Compound, Space group, Theory, Result
YRuO3, Pnma, ML-r2SCAN shifted to the HSE06 gap, long-wavelength refractive-index anisotropy 0.201
Fe5ZnPd4, P4/mmm, ML-r2SCAN meta-GGA, inverse volume compressibility 166 GPa
SrCaSi2Te6, C2/m, ML-r2SCAN+rVV10 shifted to the HSE06 gap, estimated offset of the absorption onset above the band gap 0.318 eV
Cu2Ru2O5, P4/mmm, ML-r2SCAN meta-GGA, unsigned degree of spin polarisation at E_F 1.2 %